Calculated results with some random noise added

polar orthorhombic HfO2, Sc at a Hf site beside a N atom occupying an O site; approximate HSE06; binding energy (attraction positive) for N_O(+1) + Sc_Hf(-1) → N_O–Sc_Hf(0): 0.51 eV